Properties predicted by machine learning for real and hypothetical materials (not first-principles results):

ordered Sr0.5Ca0.5Te in R-3m, no. 166, (10-14)-oriented surface by ML-r2SCAN+rVV10 → IP 4.8 eV
Fe2Mo4O15 in P21/c, (12-1) surface by ML-r2SCAN meta-GGA → IP 8.0 eV
CuCs2AsSe4 in I-4, no. 82, (120)-oriented surface by ML-r2SCAN meta-GGA → IP 4.1 eV
Zn2CaTe3 in Imm2, no. 44, (010)-oriented surface by ML-r2SCAN meta-GGA → IP 5.6 eV
MgMn3CrO8 in Cm, (110) surface by ML-r2SCAN+rVV10 → IP 5.4 eV
HfP2Se6 in Fdd2, (100) surface by ML-r2SCAN meta-GGA → IP 6.0 eV
InV2Ba2IO8 in P4/nmm, no. 129, (001)-oriented surface by ML-r2SCAN+rVV10 → IP 6.7 eV
K4BeSeS2 in P-1, (001) surface by ML-r2SCAN meta-GGA → IP 3.1 eV
TiC2O6 in Pmn21, no. 31, (010)-oriented surface by ML-r2SCAN+U → IP 8.4 eV
RbOs(BO3)2 in R-3, (0001) surface by ML-r2SCAN meta-GGA → IP 2.9 eV
BeCdSe2 in P41212, no. 92, (103)-oriented surface by ML-r2SCAN+rVV10 → IP 6.1 eV
PHS2 in Pna21, no. 33, (100)-oriented surface by ML-r2SCAN meta-GGA → IP 6.3 eV
NpTiHgLiO6 in Pc, no. 7, (010)-oriented surface by ML-r2SCAN meta-GGA → IP 5.9 eV
ordered Mg0.5Hg0.5As4 in P21, no. 4, (11-1)-oriented surface by ML-r2SCAN meta-GGA → IP 4.9 eV
ZnGeF6 in R-3, no. 148, (01-12)-oriented surface by ML-r2SCAN+U+rVV10 → IP 10.3 eV
TlInF6 in R-3, no. 148, (01-12)-oriented surface by ML-r2SCAN meta-GGA → IP 9.8 eV
Fe5B12P12Se5 in P-1, no. 2, (001)-oriented surface by ML-r2SCAN meta-GGA → IP 5.0 eV
olivine MgLiPO4, (101)-oriented surface by ML-r2SCAN meta-GGA → IP 5.7 eV
NaLuTe2 in R-3m, (10-14) surface by ML-r2SCAN+rVV10 → IP 5.0 eV
C15H12N6O3Zn in P-1, no. 2, (1-10)-oriented surface by ML-r2SCAN meta-GGA → IP 6.0 eV
C18H18ClN3O4 in P1, no. 1, (-112)-oriented surface by ML-r2SCAN meta-GGA → IP 5.5 eV
HfCaO4 in Pbcn, no. 60, (111)-oriented surface by ML-r2SCAN+rVV10 → IP 5.7 eV
AgInS2 in P212121, (110) surface by ML-r2SCAN meta-GGA → IP 6.0 eV
Li2Ge2O5 in Ccc2, no. 37, (010)-oriented surface by ML-r2SCAN meta-GGA → IP 6.7 eV